Machine-learning estimates, not calculations

Compound & Symmetry & Case & Method & Remark & Result \\
\hline
zinc-blende CdTe & F-43m & P on Te's site next to S on Te's site & ML-hybrid DFT (HSE06) & - & binding energy (positive if they attract) (P_Te(+1) + S_Te(0) → P_Te–S_Te(+1)) 0.2 eV \\
Si (elemental silicon) & - & Zr$_{\mathrm{i}}$ migration, 2+ charge state & ML-estimated DFT (r2SCAN) & - & migration barrier 1.87 eV \\
monoclinic HfO2 & P21/c & As on O's site next to interstitial N & ML-estimated hybrid DFT (HSE06) & - & binding energy (positive if they attract) (As_O(+3) + N_i(+1) → As_O–N_i(+4)) 1.9 eV \\
GaN (gallium mononitride) & - & carbon interstitial next to a silver-for-gallium substitution (C$_{\mathrm{i}}$–Ag$_{\mathrm{Ga}}$) & estimated hybrid DFT (HSE06) & - & binding energy (positive if they attract) (between neutral defects) 3.51 eV \\
bixbyite diindium trioxide & - & lanthanum-for-indium substitution next to a gallium-for-indium substitution (La$_{\mathrm{In}}$–Ga$_{\mathrm{In}}$) & ML-predicted hybrid DFT (HSE06) & - & binding energy (positive if they attract) (Fermi level at the conduction band's bottom) 0.16 eV \\
monoclinic gallium sesquioxide & - & germanium-for-gallium substitution next to a carbon-for-oxygen substitution (Ge$_{\mathrm{Ga}}$–C$_{\mathrm{O}}$) & ML-hybrid DFT (HSE06) & shallow levels aren't counted & transition level above valence band (+5/+1) 1.95 eV \\
rhombohedral perovskite lanthanum aluminium oxide & - & tin-for-aluminum substitution next to a sulfur-for-oxygen substitution (Sn$_{\mathrm{Al}}$–S$_{\mathrm{O}}$) & ML-hybrid DFT (HSE06) & - & binding energy (positive if they attract) (S_O(0) + Sn_Al(+1) → S_O–Sn_Al(+1)) 0.17 eV \\
tetragonal tin(II) oxide & P4/nmm, No. 129 & Ag$_{\mathrm{i}}$ migration, 2+ charge state & estimated DFT (r2SCAN) & - & migration barrier 0.6 eV \\
m-zirconium(IV) oxide & - & copper interstitial next to a chlorine-for-oxygen substitution (Cu$_{\mathrm{i}}$–Cl$_{\mathrm{O}}$) & ML-predicted hybrid DFT (HSE06) & - & binding energy (positive if they attract) (between neutral defects) 1.08 eV \\
zinc-blende GaAs & F-43m & vacancy of As next to interstitial Li & ML-estimated hybrid DFT (HSE06) & shallow levels aren't counted & transition level above valence band (+2/0) 0.52 eV \\
CuAu-type In$_{0.5}$Ga$_{0.5}$As & - & carbon-for-arsenic substitution next to an aluminum-for-indium substitution (C$_{\mathrm{As}}$–Al$_{\mathrm{In}}$), ordered mixed crystal & estimated hybrid DFT (HSE06) & - & binding energy (positive if they attract) (Fermi level at mid-gap) -0.09 eV \\
antiferrodistortive strontium titanium trioxide & - & vanadium interstitial next to a magnesium-for-strontium substitution & ML-predicted hybrid DFT (HSE06) & - & binding energy (positive if they attract) (between neutral defects) 0.4 eV \\
4H-SiC & P63mc & Ga on Si's site next to Se on C's site & estimated hybrid DFT (HSE06) & shallow levels aren't counted & transition level above valence band (+1/0) 2.94 eV \\
AlN (aluminium nitride) & - & Mo$_{\mathrm{i}}$ migration, neutral charge state & ML-DFT (r2SCAN) & - & migration barrier 2.24 eV \\
GaP (gallium monophosphide) & - & titanium-for-gallium substitution next to a niobium-for-gallium substitution (Ti$_{\mathrm{Ga}}$–Nb$_{\mathrm{Ga}}$) & ML-estimated hybrid DFT (HSE06) & shallow levels aren't counted & transition level above valence band (0/-1) 1.9 eV \\
α-aluminum(III) oxide & R$\bar{3}$c, No. 167 & copper interstitial next to a carbon-for-aluminum substitution (Cu$_{\mathrm{i}}$–C$_{\mathrm{Al}}$) & estimated hybrid DFT (HSE06) & - & binding energy (positive if they attract) (C_Al(-3) + Cu_i(0) → C_Al–Cu_i(-3)) 4.67 eV \\